Machine-learning estimates, not calculations

When Sc on Ca's site next to Y on Ca's site in CaF2 (Fm-3m) is calculated with ML-DFT-HSE06, the E$_b$ (positive = bound) for (Sc$_\text{Ca}$-Y$_\text{Ca}$)$^{×}$ from Sc$_\text{Ca}$′ + Y$_\text{Ca}^{•}$ is 0.91 eV.
When Be on In's site next to interstitial F in zinc-blende InP (F-43m) is calculated with ML-predicted DFT-HSE06, the E$_b$ (positive = bound) for (Be$_\text{In}$-F$_\text{i}$)′′ from Be$_\text{In}$′ + F$_\text{i}$′ is -0.34 eV.